Predictions of a model fitted to DFT for materials that may not exist

Formula	Symmetry	Theory	Remark	Result
Sr<sub>3</sub>SeTe<sub>2</sub>	P-3m1	ML-r2SCAN + spin-orbit coupling	-	valence spin splitting 0.00 meV
Ba<sub>2</sub>PtTe	Fm-3m	ML-DFT-r2SCAN	-	strongest infrared line 92 cm-1
RbSmSe<sub>2</sub>	R-3m	ML-r2SCAN+rVV10	4f levels left out	gap slope with pressure -56 meV/GPa
La(NO<sub>3</sub>)<sub>3</sub>	P2<sub>1</sub>/c	ML-r2SCAN+rVV10	-	elastic constant (C12) 18 GPa
Sb<sub>2</sub>Te<sub>3</sub>	P6<sub>3</sub>mc	ML-DFT-HSE06	-	estimated least direct gap with spin-orbit coupling 0.22 eV
Sr<sub>3</sub>Tc<sub>2</sub>O<sub>7</sub>	I4/mmm	ML-r2SCAN+U	-	vibrational free energy (600 K) -73 meV/atom
Rb<sub>2</sub>GeO<sub>2</sub>	P2<sub>1</sub>2<sub>1</sub>2<sub>1</sub>	ML-DFT-r2SCAN	-	largest longitudinal g 44 mV m/N
Pt<sub>4</sub>Cu<sub>5</sub>Al	P-1	ML-DFT-r2SCAN	-	hydrostatic bulk modulus 200 GPa